Estimated by a model fitted to DFT

| Crystal | Functional | Remark | Work of separation [J/m²] |
|---|---|---|---|
| HoMg(100) covered by Zr5Ge3(10-10) | ML-estimated r2SCAN+rVV10 | - | 2.76 |
| α-silicon nitride-structured Si3N4(0001)/Ta(110) interface | ML-estimated r2SCAN+rVV10 | this method failed its lab check | 3.18 |
| R-3m Bi(0001) on R-3 In6WO12(0001) | ML-estimated r2SCAN+rVV10 | this method failed a lab check: work of separation | 0.47 |
| WC(10-11) covered by TaN(10-10) (P-6m2) | ML-estimated r2SCAN+rVV10 | - | 3.71 |
| TiC(001)/V(110) interface | ML-estimated r2SCAN+rVV10 | this method has passed no lab check, and failed one on pairs that react | 4.33 |
| ThSe(100) covered by AuSn4(110) | ML-estimated r2SCAN+rVV10 | - | 1.65 |
| SiGe(110) covered by trigonal Si3N4(10-10) | ML-estimated r2SCAN+rVV10 | - | 2.38 |
| CsBr(110) covered by CuInSe2(110) | ML-estimated r2SCAN+rVV10 | - | 0.35 |
| Ge2ON2(010) covered by ScB12(111) | ML-estimated r2SCAN+rVV10 | this method failed a lab check: work of separation | 3.48 |
| Sm2O2S(01-11) covered by ZnAs(010) | ML-estimated r2SCAN+rVV10 | - | 0.65 |
| AgI(110) covered by body-centered cubic W(100) | ML-estimated r2SCAN+rVV10 | this method failed a lab check: work of separation | 1.83 |
| P4/mmm SrNb4O6(001) on P6222 NbGe2(10-10) | ML-estimated r2SCAN+rVV10 | - | 1.62 |
| Sn(110) covered by SiTe2(0001) | ML-estimated r2SCAN+rVV10 | - | 0.48 |
| KTaO3(110) covered by NaCl(110) | ML-estimated r2SCAN+rVV10 | - | 0.88 |
| NaMgAs(001) covered by ZrTe3(001) | ML-estimated r2SCAN+rVV10 | this method failed a lab check: work of separation | 0.4 |
| corundum-structured Al2O3(0001)/Al3Sc(111) interface | ML-estimated r2SCAN+rVV10 | this method failed a lab check: a work of adhesion's change between two substrates | 1.15 |